Surrogate-model predictions

rhombohedral MoB2(01-12)/tetragonal TiAlN2(001) [rock salt (100)] interface
functional: ML-r2SCAN+rVV10
ideal work of separation (W_sep): 3.43 J m-2

orthorhombic Ni2Ge(100)/hexagonal Hf(10-11) interface
functional: ML-r2SCAN+rVV10
ideal work of separation (W_sep): 3.91 J m-2

hexagonal Pt2Si3(0001)/tetragonal YB4(100) interface
functional: ML-r2SCAN+rVV10
ideal work of separation (W_sep): 2.95 J m-2

orthorhombic Fe3Al2Si4(010)/cubic Co2MnAl(110) interface
functional: ML-r2SCAN+rVV10
ideal work of separation (W_sep): 3.43 J m-2